Estimated by a model fitted to DFT

crystal & theory & remark & work of separation [J/m²] \\
\hline
I4/mmm Pt2Si(100) on Im-3 IrP3(110) & ML-predicted r2SCAN+rVV10 & this method failed a lab check: work of separation & 2.31 \\
trigonal silicon nitride (101̄0) on orthorhombic BaSiN₂ (010) & ML-predicted r2SCAN+rVV10 & - & 2.3 \\
cubic gold (110) on trigonal SrMg₂Sb₂ (0001) & ML-predicted r2SCAN+rVV10 & this method failed a lab check: work of separation & 1.91 \\
Al(111) on TaN-ended Ta2N(−12−11) (ε-Fe2N structure) & ML-predicted r2SCAN+rVV10 & this method has passed no lab check, and failed one on pairs that react & 3.03 \\
Fm-3m InTe(100) on R-3m AgScO2(01-12) & ML-predicted r2SCAN+rVV10 & this method failed a lab check: work of separation & 0.65 \\
orthorhombic Ag₅SbS₄ (110) on rhombohedral RbLaS₂ (0001) & ML-predicted r2SCAN+rVV10 & - & 0.32 \\
tantalum (110)/V-ended trivanadium silicide (111) (A15 type) & ML-predicted r2SCAN+rVV10 & this method has passed no lab check, and failed one on pairs that react & 4.62 \\
tetragonal VNi₃ (001) on tetragonal niobium phosphide (001) & ML-predicted r2SCAN+rVV10 & - & 5.15 \\